Estimated by a model fitted to DFT

compound & system & functional & remark & result \\
\hline
elemental silicon (Si) & defect pair of a vanadium interstitial defect and a chromium interstitial defect & surrogate HSE06 & - & binding energy (E$_{F}$ at the CBM, positive = bound) 1.11 eV \\
sinoite (disilicon dinitride oxide) & defect pair of a lithium interstitial defect and an oxygen vacancy defect & estimated HSE06 & shallow levels aren't counted & transition level ε(−/0) measured from the VBM 4.77 eV \\